# Machine-learning estimates for possibly hypothetical materials (not simulated directly)

Q: What does ML-r2SCAN meta-GGA give for amorphous Al2O3–Lu2O3 (72 mol% Al2O3, 28 mol% Lu2O3) (remark: a learned potential made the glass)?
A: The static relative permittivity is 10.2.

Task: estimate the ML-r2SCAN meta-GGA result for amorphous (Y2O3)0.59(Nb2O5)0.41 (remark: a learned potential made the glass).
Answer: static relative permittivity 21.3

Q: What does ML-r2SCAN meta-GGA give for amorphous (GeO2)0.564(B2O3)0.227(TiO2)0.209 (remark: a learned potential made the glass)?
A: The static relative permittivity is 6.10.

Q: What does ML-r2SCAN meta-GGA give for amorphous (ZnO)0.79(SnO2)0.11(GeO2)0.1 (remark: a learned potential made the glass)?
A: The static relative permittivity is 12.7.

Q: What does ML-r2SCAN meta-GGA give for amorphous Al71Ta24Sn5 oxide (remark: a learned potential made the glass)?
A: The static relative permittivity is 11.2.

Q: What does ML-r2SCAN meta-GGA give for amorphous Ta0.61Y0.22Ga0.17O1.59N0.35 (remark: a learned potential made the glass)?
A: The static relative permittivity is 19.8.

Task: estimate the ML-r2SCAN meta-GGA result for amorphous Ti0.75B0.25O0.4N0.98 (remark: a learned potential made the glass).
Answer: static relative permittivity 27.3

Q: What does ML-r2SCAN meta-GGA give for amorphous Si55B27Ca18 oxide (remark: a learned potential made the glass)?
A: The static relative permittivity is 5.40.

Task: estimate the ML-r2SCAN meta-GGA result for amorphous Sc23Te38Se39 (at.%) (remark: a learned potential made the glass).
Answer: static relative permittivity 23.3

Task: estimate the ML-r2SCAN meta-GGA result for amorphous Ge22As7Se71 (at.%) (remark: a learned potential made the glass).
Answer: static relative permittivity 8.1

Q: What does ML-r2SCAN meta-GGA give for amorphous Sn78Mg17Zn5 oxide (remark: a learned potential made the glass)?
A: The static relative permittivity is 14.1.

Task: estimate the ML-r2SCAN meta-GGA result for amorphous Si0.88Al0.12O1.32N0.42 (remark: a learned potential made the glass).
Answer: static relative permittivity 5.21

Q: What does ML-r2SCAN meta-GGA give for amorphous (HfO2)0.622(BaO)0.267(P2O5)0.111 (remark: a learned potential made the glass)?
A: The static relative permittivity is 13.0.

Task: estimate the ML-r2SCAN meta-GGA result for amorphous Ge72As28 (at.%) (remark: a learned potential made the glass).
Answer: static relative permittivity 22.4

Q: What does ML-r2SCAN meta-GGA give for amorphous In16Ge24S60 (at.%) (remark: a learned potential made the glass)?
A: The static relative permittivity is 13.2.

Q: What does ML-r2SCAN meta-GGA give for amorphous (ZnO)0.48(SiO2)0.25(TiO2)0.23(MgO)0.04 (remark: a learned potential made the glass)?
A: The static relative permittivity is 12.5.

Task: estimate the ML-r2SCAN meta-GGA result for amorphous Hf58Y42 oxide (remark: a learned potential made the glass).
Answer: static relative permittivity 19.3

Task: estimate the ML-r2SCAN meta-GGA result for amorphous Ge15Se76S6Te3 (remark: a learned potential made the glass).
Answer: static relative permittivity 8.2

Q: What does ML-r2SCAN meta-GGA give for amorphous (Ga2O3)0.321(ZnO)0.54(In2O3)0.073(Al2O3)0.066 (remark: a learned potential made the glass)?
A: The static relative permittivity is 12.0.

Q: What does ML-r2SCAN meta-GGA give for amorphous (P2O5)0.552(ZrO2)0.272(BaO)0.128(Al2O3)0.048 (remark: a learned potential made the glass)?
A: The static relative permittivity is 7.03.

Q: What does ML-r2SCAN meta-GGA give for amorphous As53Ta27Al20 oxide (remark: a learned potential made the glass)?
A: The static relative permittivity is 9.8.

Task: estimate the ML-r2SCAN meta-GGA result for amorphous Bi66P26Ge8 oxynitride with 25% N (remark: a learned potential made the glass).
Answer: static relative permittivity 22.1

Task: estimate the ML-r2SCAN meta-GGA result for amorphous Si0.86W0.14O1.56N0.39 (remark: a learned potential made the glass).
Answer: static relative permittivity 5.54

Q: What does ML-r2SCAN meta-GGA give for amorphous Ga67H26Hf7 at 2.097 g/cm³ (remark: a learned potential made the glass)?
A: The static relative permittivity is 17.8.

Task: estimate the ML-r2SCAN meta-GGA result for amorphous Sn28Ge50Se22 (at.%) (remark: a learned potential made the glass).
Answer: static relative permittivity 29.3

Q: What does ML-r2SCAN meta-GGA give for amorphous Si77La20Zr3 oxide (remark: a learned potential made the glass)?
A: The static relative permittivity is 7.45.

Task: estimate the ML-r2SCAN meta-GGA result for amorphous (La2O3)0.905(MgO)0.095 (remark: a learned potential made the glass).
Answer: static relative permittivity 26.4

Task: estimate the ML-r2SCAN meta-GGA result for amorphous In33Se67 (at.%) (remark: a learned potential made the glass).
Answer: static relative permittivity 18.4

Task: estimate the ML-r2SCAN meta-GGA result for amorphous (SiO2)0.733(Na2O)0.093(La2O3)0.07(CaO)0.105 (remark: a learned potential made the glass).
Answer: static relative permittivity 7.6

Q: What does ML-r2SCAN meta-GGA give for amorphous I50Zn32Ge18 oxide (remark: a learned potential made the glass)?
A: The static relative permittivity is 13.9.

Q: What does ML-r2SCAN meta-GGA give for amorphous Ni67Zr28B5 oxide (remark: a learned potential made the glass)?
A: The static relative permittivity is 15.8.

Task: estimate the ML-r2SCAN meta-GGA result for amorphous S59Zr41 oxide (remark: a learned potential made the glass).
Answer: static relative permittivity 9.6